Source of all values: a machine-learned model estimating the named method's output, not calculations or measurements. Some random noise has been added.

The value we adopt for the surrogate HSE06 pairwise binding energy of O at a site normally held by Si and W on the Ge sublattice on neighbouring sites in SiGe (remark: all defects neutral) is 3.00 eV.
For the interstitial trapping energy (energy before capture minus energy after, neutral charge states throughout) of an interstitial Cl atom held at a monovacancy with two Te substituted in its first shell in Si, surrogate HSE06 yields 3.14 eV.
Entry for a single Fe interstitial attached to a dopant-vacancy complex of composition GeV in Si: surrogate HSE06 interstitial detachment energy (cost of moving the added interstitial far from the cluster, all species neutral) = 3.82 eV.
The interstitial detachment energy (cost of moving the added interstitial far from the cluster, all species neutral) for F at an interstitial site added to a vacancy whose nearest neighbours include four N in Ge (Fd-3m), according to surrogate HSE06, is about 1.5 eV.
Next is a defect pair in germanium with a single Pt interstitial next to the Hf-on-Ge substitution, where surrogate HSE06 puts the pair binding energy (energy of the isolated neutral defects minus that of the neutral pair) at 2.21 eV.
Note on a single O interstitial and one Bi atom in place of a host Si atom on neighbouring sites in silicon: neutral-pair binding energy with surrogate HSE06 is 0.6 eV.
For germanium containing an interstitial S atom attached to a vacancy with one N on neighbouring lattice sites, the attachment energy (one extra neutral interstitial joining a neutral cluster, positive if bound) expected from surrogate HSE06 is 4.13 eV.
For the pair binding energy (energy of the isolated neutral defects minus that of the neutral pair) of the 1NN complex of Cu at a site normally held by Ge with the Cl interstitial in Ge, surrogate HSE06 yields about 0.8 eV.
With the surrogate HSE06 functional, the pairing energy (isolated neutral defects minus neutral pair, positive if bound) for the F_Si substitutional defect immediately neighbouring one Co atom in place of a host Si atom in SiGe works out to about 1.5 eV.
The defect-pair binding energy (all species neutral, positive for attraction) that surrogate HSE06 assigns to silicon with an extra S atom between lattice sites sitting right next to a single Fe interstitial is 1.3 eV.
According to surrogate HSE06, the binding energy (neutral pair relative to its separate neutral parts, positive if bound) for the S-on-Ge substitution and La at a site normally held by Ge in adjacent positions in the SiGe (F-43m) lattice equals 1.8 eV.
Our surrogate HSE06 estimate of the sequential binding energy (energy with which the preformed neutral cluster holds one further neutral interstitial) for an interstitial Cr atom added to a vacancy decorated with two Sb on adjacent substitutional sites in Ge is 2.1 eV.
